# Output of a DFT surrogate for known or invented materials

We ran ML-r2SCAN on the (0001) face of B6Ge [No. 166] (from the bulk band edges) and found that its valence band maximum below the vacuum level is 6.08 eV. When the (0 1 0) face of C8H10N4O5 [No. 2] (from the bulk band edges) is calculated with ML-r2SCAN, the valence band maximum below the vacuum level is 5.95 eV. We ran ML-HSE06 on the (116) surface of Al2GaAs3 [I-4m2] (from the bulk band edges) and found that its valence band maximum below the vacuum level is 5.61 eV. We ran ML-HSE06 on the (0 1 0) face of La2O2S [No. 58] (from the bulk band edges) and found that its valence band maximum below the vacuum level is 6.12 eV. We ran ML-r2SCAN+rVV10 on the (0 0 1) face of HgTl2GeSe4 [No. 121] (from the bulk band edges) and found that its valence band maximum below the vacuum level is 4.67 eV. When the (30-32) face of MnSi2B2O8 [No. 150] (from the bulk band edges) is calculated with ML-r2SCAN+U, the valence band maximum below the vacuum level is 7.25 eV. When the (1 0 0) face of FeNa2AgO3 [No. 62] (from the bulk band edges) is calculated with ML-r2SCAN+U, the valence band maximum below the vacuum level is 4.15 eV. We ran ML-r2SCAN+rVV10 on the (100) surface of Sr3PN [Pm-3m] (from the bulk band edges) and found that its valence band maximum below the vacuum level is 2.30 eV. We ran ML-r2SCAN on the (0 0 1) face of GaBe2CuSe4 [No. 121] (from the bulk band edges) and found that its valence band maximum below the vacuum level is 5.05 eV. When the (10-10) surface of Tl3AsO4 [P63] (from the bulk band edges) is calculated with ML-HSE06, the valence band maximum below the vacuum level is 5.84 eV. When the (1 0 -2) face of VCaO3 [No. 14] (from the bulk band edges) is calculated with ML-r2SCAN+U, the valence band maximum below the vacuum level is 4.69 eV. When the (1 0 0) face of AgPdBr3 [No. 140] (from the bulk band edges) is calculated with ML-HSE06, the valence band maximum below the vacuum level is 6.80 eV. We ran ML-HSE06 on the (1 1 1) face of AlGa2AsTe3 [No. 9] (from the bulk band edges) and found that its valence band maximum below the vacuum level is 5.32 eV. When the (01-1) surface of Ca2Mg4Zn3W3N12 [P1] (from the bulk band edges) is calculated with ML-r2SCAN, the valence band maximum below the vacuum level is 4.60 eV. When the (1 0 3) face of HgP2 [No. 96] (from the bulk band edges) is calculated with ML-r2SCAN, the valence band maximum below the vacuum level is 5.30 eV. We ran ML-r2SCAN on the (10-10) face of ScGdO3 [No. 194] (from the bulk band edges) and found that its valence band maximum below the vacuum level is 5.58 eV. We ran ML-HSE06 on the (0 0 1) face of C8H8Cu2N8 [No. 14] (from the bulk band edges) and found that its valence band maximum below the vacuum level is 6.43 eV. When the (112) surface of AlFeCuSe3S [Pnma] (from the bulk band edges) is calculated with ML-r2SCAN, the valence band maximum below the vacuum level is 5.79 eV. When the (01-12) surface of YCuO2 [R-3m] (from the bulk band edges) is calculated with ML-r2SCAN, the valence band maximum below the vacuum level is 4.71 eV. When the (0001) face of SnIn24Si23O72 [No. 149] (from the bulk band edges) is calculated with ML-r2SCAN, the valence band maximum below the vacuum level is 5.76 eV. When the (2 0 -1) face of Rh2Mo2GaInO12 [No. 10] (from the bulk band edges) is calculated with ML-r2SCAN, the valence band maximum below the vacuum level is 6.62 eV. When the (1 -2 0) face of Cs4PoO4 [No. 2] (from the bulk band edges) is calculated with ML-r2SCAN+U, the valence band maximum below the vacuum level is 2.88 eV. We ran ML-r2SCAN on the (1 0 3) face of NiK2O2 [No. 71] (from the bulk band edges) and found that its valence band maximum below the vacuum level is 3.22 eV. We ran ML-r2SCAN+U on the (0 1 -1) face of Co2Mn3CrP6O24 [No. 1] (from the bulk band edges) and found that its valence band maximum below the vacuum level is 7.08 eV.